Provenance: each value below was estimated by a machine-learned model emulating the named method, and none was calculated or measured. Some random noise has been added.

Within ML-predicted HSE06, the binding energy (neutral pair from neutral constituents, energy released on pairing) for the Hf_Ti-F_i associate in anatase (TiO2) comes to 1.2 eV.
The ML-predicted r2SCAN work of adhesion (energy per area to part the interface into relaxed surfaces, leaving the impurity where the energy is lower) for a film of Nb(110) on YB-terminated YB₂(112̄1) (aluminium diboride structure) with nitrogen impurities at 1.0e15 cm⁻² at the interface (remark: not checked against measurements) is about 2.6 J/m2.
For reference, the ML-predicted r2SCAN+rVV10 relaxed work of separation (impurity left on the energetically preferred surface) for an interface holding 10.6 sulfur atoms per square nanometre between Co(0001) and Y₂SiO₅(1̄11) (X2 oxyorthosilicate structure) (remark: this method failed a lab check: a work of adhesion's change between two substrates) is 0.5 J/m2.
ML-predicted r2SCAN predicts the segregation energy per dopant atom for nitrogen substituting for Si at the plane of contact between HfGe and Si(001) (remark: an idealized interface) to be -2.5 eV.
Density functional theory with ML-predicted HSE06 puts the pair binding energy (neutral pair from neutral constituents, isolated defects minus complex) for the Al-Nb pair (Al_i–Nb_Sr) in antiferrodistortive strontium titanium trioxide at about 2.65 eV.
ML-predicted r2SCAN relaxed separation work (lower of the values for leaving the impurity on the film or on the substrate) for Ta(110)/TiB(101) (FeB structure) with 5.8e14 nitrogen atoms per square centimetre between film and substrate (remark: not checked against measurements): 3.40 J/m2.
Next is the Sr_Si–N_i pair in zircon (ZrSiO4), where ML-predicted HSE06 puts the pairing energy (neutral defects, isolated defects minus complex) at 3.35 eV.
The table lists the ML-predicted HSE06 overall cluster binding energy (all species neutral, positive when more stable than the fully separated parts) for a vacancy decorated with two C and two N on adjacent substitutional sites in Si-I as about 6.4 eV.
The binding energy of the complex (positive = bound) for neutral defects obtained with ML-predicted HSE06 for S on Ge's site next to Sn on Ge's site in diamond-cubic Ge (Fd-3m) is about 0.6 eV.
Checked the ML-predicted HSE06 binding energy of the complex for neutral pair from neutral constituents (> 0 is attractive) for a Si_{O}-Ta_{Hf} pair in m-HfO₂ and got 2.09 eV.
The ML-predicted r2SCAN functional places the interface segregation energy for titanium at an interstitial site at the interface between Zr₂Cu and Si(001) (remark: an idealized interface) at -1.8 eV.
